Machine-learning estimates, not calculations

{"formula": "rock-salt magnesium monoxide", "sg": "Fm-3m", "case": "carbon interstitial migration, 2+ charge state", "xc": "surrogate r2SCAN", "migration barrier [eV]": 2.08}
{"formula": "diamond-cubic germanium", "sg": "Fd-3m", "case": "gallium interstitial migration, neutral charge state", "xc": "ML-predicted r2SCAN", "migration barrier [eV]": 0.82}
{"formula": "AlN", "sg": "P63mc", "case": "Ag migration by the interstitial mechanism, wurtzite, charge 0", "xc": "surrogate r2SCAN", "migration barrier [eV]": 0.69}
{"formula": "zinc-blende gallium monophosphide", "sg": "F-43m", "case": "tantalum interstitial migration, 2+ charge state", "xc": "surrogate r2SCAN", "migration barrier [eV]": 1.68}
{"formula": "La2O3", "sg": "P-3m1", "case": "Br migration by the vacancy mechanism, hexagonal, on O's site, paired with a vacancy of O, charge +3", "xc": "ML-HSE06", "migration barrier [eV]": 1.6}
{"formula": "wurtzite zinc monoxide", "sg": "P63mc", "case": "platinum interstitial migration, 2+ charge state", "xc": "ML-predicted r2SCAN", "migration barrier [eV]": 1.02}
{"formula": "wurtzite beryllium monoxide", "sg": "P63mc", "case": "tungsten interstitial migration, 2+ charge state", "xc": "estimated r2SCAN", "migration barrier [eV]": 2.22}
{"formula": "zinc-blende gallium(III) antimonide", "sg": "F-43m", "case": "vacancy-assisted diffusion of substitutional sodium on gallium sites, 1+ charge state", "xc": "ML-predicted r2SCAN", "migration barrier [eV]": 1.65}
{"formula": "CdTe", "sg": "F-43m", "case": "Sn migration by the interstitial mechanism, zinc-blende, charge 0", "xc": "ML-predicted HSE06", "migration barrier [eV]": 0.63}
{"formula": "tetragonal zirconium oxide", "sg": "P42/nmc", "case": "germanium interstitial migration, 2+ charge state", "xc": "surrogate r2SCAN", "migration barrier [eV]": 1.82}
{"formula": "cuprite dicopper oxide", "sg": "Pn-3m", "case": "sulfur interstitial migration, 2+ charge state", "xc": "ML-predicted r2SCAN", "migration barrier [eV]": 0.79}
{"formula": "GaN", "sg": "P63mc", "case": "F migration by the interstitial mechanism, wurtzite, charge +1", "xc": "ML-predicted r2SCAN", "migration barrier [eV]": 1.78}
{"formula": "zinc-blende ZnTe", "sg": "F-43m", "case": "germanium interstitial migration, neutral charge state", "xc": "ML-estimated r2SCAN", "migration barrier [eV]": 0.55}
{"formula": "θ-aluminium oxide", "sg": "C2/m", "case": "vacancy-assisted diffusion of substitutional tungsten on aluminum sites, neutral charge state", "xc": "surrogate r2SCAN", "migration barrier [eV]": 3.27}
{"formula": "SiGe", "sg": "F-43m", "case": "Cr migration by the interstitial mechanism, ordered zinc-blende, charge 0", "xc": "ML-estimated r2SCAN", "migration barrier [eV]": 0.79}
{"formula": "diamond-cubic carbon", "sg": "Fd-3m", "case": "gallium interstitial migration, 1- charge state", "xc": "ML-estimated r2SCAN", "migration barrier [eV]": 4.19}